# Properties predicted by machine learning (not first-principles results)

Calculations on melt-quenched amorphous SnGaInO$_{x}$ (Sn:Ga:In = 38:34:28) with ML-r²SCAN+rVV10 (remark: a learned potential made the glass) yield a Young's modulus of 121 GPa. With ML-r²SCAN+rVV10, we obtain for melt-quenched amorphous aluminum phosphorus oxynitride (Al$_{0.67}$P$_{0.33}$O$_{1.544}$N$_{0.191}$) (remark: a learned potential made the glass) a Young's modulus of 120 GPa. With ML-r2SCAN, we obtain for a-Co$_{0.72}$P$_{0.22}$Fe$_{0.06}$ (remark: a learned potential made the glass; the modulus is about 15% above a fully relaxed glass's) a Young's modulus of 166 GPa. Calculations on amorphous Ge47Sb8As8Si37 with ML-r²SCAN+rVV10 (remark: a learned potential made the glass) yield a Young's modulus of 82 GPa. With ML-r²SCAN+rVV10, we obtain for melt-quenched amorphous La$_{0.48}$Hf$_{0.32}$Ca$_{0.2}$O$_{1.56}$ (remark: a learned potential made the glass) a Young's modulus of 91 GPa. Calculations on melt-quenched amorphous Se$_{0.49}$Ge$_{0.36}$As$_{0.15}$ with ML-r²SCAN+rVV10 (remark: a learned potential made the glass) yield a Young's modulus of 25.0 GPa. With ML-r2SCAN, we obtain for melt-quenched amorphous B$_{0.65}$Sn$_{0.2}$Zr$_{0.1}$In$_{0.05}$ (remark: a learned potential made the glass; the modulus is about 15% above a fully relaxed glass's) a Young's modulus of 110 GPa. With ML-r²SCAN+rVV10, we obtain for melt-quenched amorphous Zr$_{0.64}$Si$_{0.31}$Al$_{0.05}$O$_{1.98}$ (remark: a learned potential made the glass) a Young's modulus of 111 GPa. Calculations on amorphous As42Hf58 with ML-r²SCAN+rVV10 (remark: a learned potential made the glass) yield a Young's modulus of 113 GPa. With ML-r²SCAN+rVV10, we obtain for amorphous Bi44Zr34Ti22 oxide (remark: a learned potential made the glass) a Young's modulus of 82 GPa. With ML-r²SCAN+rVV10, we obtain for amorphous Sb22Te21As57 (remark: a learned potential made the glass) a Young's modulus of 26.8 GPa. With ML-r²SCAN+rVV10, we obtain for melt-quenched amorphous scandium aluminum oxynitride (Sc$_{0.91}$Al$_{0.09}$O$_{1.327}$N$_{0.115}$) (remark: a learned potential made the glass) a Young's modulus of 141 GPa. Calculations on melt-quenched amorphous Ge$_{0.49}$Ba$_{0.3}$As$_{0.15}$Sb$_{0.06}$ with ML-r²SCAN+rVV10 (remark: a learned potential made the glass) yield a Young's modulus of 37.8 GPa. With ML-r²SCAN+rVV10, we obtain for melt-quenched amorphous Zn$_{0.6}$Sn$_{0.29}$Mg$_{0.11}$O$_{1.29}$ (remark: a learned potential made the glass) a Young's modulus of 111 GPa. Calculations on a-Mo$_{0.64}$Sb$_{0.21}$Ge$_{0.15}$ with ML-r²SCAN+rVV10 (remark: a learned potential made the glass) yield a Young's modulus of 118 GPa. With ML-r²SCAN+rVV10, we obtain for melt-quenched amorphous silicon-carbon-nitrogen-hydrogen (9 at.% Si, 57 at.% C, 9 at.% N and 25 at.% H, mass density 2.161 g cm⁻³) (remark: a learned potential made the glass) a Young's modulus of 159 GPa.